amorphous Ge46As9Si10Se35; ML-r2SCAN+D3 (remark: a learned potential made the glass); predicted gap without tail states 1.33 eV
ZrScTiVZn in C2/m; ML-DFT (r2SCAN); plasma frequency 1.73 eV
TiCuAl$_{2}$ in P4/mmm, neutral titanium vacancy, in the titanium-rich limit; ML-DFT (r2SCAN); formation energy 2.62 eV
ScCr$_{2}$Si$_{6}$ in Immm; ML-DFT (r2SCAN); bulk modulus 151 GPa
Ti$_{4}$WN$_{4}$ in I4/m; ML-DFT (PBEsol); phonon-limited resistivity at 300 K 28.4 μΩ cm
PbTiBr6 in P-1; ML-r2SCAN+rVV10; shear modulus 9.1 GPa
non-crystalline Ge$_{0.09}$Sb$_{0.06}$Se$_{0.85}$; ML-r2SCAN+rVV10 (remark: a learned potential made the glass); Young's modulus 13.1 GPa
interface of MgTe$_{0.6875}$S$_{0.3125}$ with In$_{0.6875}$Ga$_{0.3125}$As$_{0.5}$P$_{0.5}$ grown on InAs(001); ML-HSE06 + SOC (remark: this method failed a lab check); hole barrier from the first layer into the second -0.71 eV
interface of β-AlGa$_{0.5}$In$_{0.5}$O$_{3}$ with β-Ga$_{1.75}$In$_{0.25}$O$_{3}$ grown on β-Ga$_{2}$O$_{3}$(010); an ML model of a dielectric-dependent hybrid + SOC (remark: this method failed a lab check); hole barrier from the first layer into the second -0.01 eV
Ca$_{2}$SnGe$_{2}$ in P4/mbm, vacancy-mediated calcium self-diffusion, path: the easiest; ML-r2SCAN on a learned potential's paths; migration barrier 1.17 eV
Rb$_{2}$Ba$_{3}$I$_{8}$ in C2/m; ML-r2SCAN+rVV10; mean electron effective mass 0.58 m_e
C$_{14}$H$_{15}$ClO$_{4}$ in P$\bar{1}$; ML-r2SCAN+rVV10; hole mass 11.0 m_e
V$_{5}$Al$_{8}$ in Fmm2; ML-DFT (r2SCAN); shear modulus 86 GPa
amorphous SiO$_{2}$/HfO$_{2}$ interface modified by an oxide layer of 50 at.% Nd and 50 at.% Th on a cation basis; ML-DFT (r2SCAN) (remark: a learned potential made the glass; this method failed a lab check; the HfO2 is largely crystalline); threshold shift -0.470 V
elemental tin (Sn) in I4$_{1}$/amd, dilute Fe impurity; ML-DFT (r2SCAN); heat of solution from its element 1.41 eV
Th5N6 in C2/m, (11-1) surface; ML-DFT (LDA); work function 2.55 eV
BeSiP$_{2}$ in Pca2$_{1}$; ML-r2SCAN+rVV10; bulk modulus 100 GPa
P$_{13}$H$_{16}$O$_{4}$ in P$\bar{1}$; ML-r2SCAN+rVV10; hole mass 5.6 m_e
CsBiCdBr6 in P312, (2-1-12) surface; ML-r2SCAN+rVV10; ionization energy 6.65 eV
MgFe$_{2}$SnN$_{4}$(010) in Pmn2$_{1}$; ML-DFT (r2SCAN); surface energy 1.40 J/m2
cubic CdS (111)A with a hexagonal MoS$_{2}$ (0001) overlayer; ML-r2SCAN+rVV10 with HSE06 band edges; valence offset (film less substrate) -0.05 eV
aluminium orthovanadate (AlVO$_{4}$) in P$\bar{1}$, interstitial hydrogen; ML-r2SCAN with HSE06 band edges (remark: further charges may be stable); transition level above valence band (+1/0) 3.02 eV
NbMn2Pd9 in Cmm2; ML-hybrid DFT (HSE06); predicted band gap 0.00 eV
Bi2SO6 in C2; ML-hybrid DFT (HSE06); predicted band gap 4.16 eV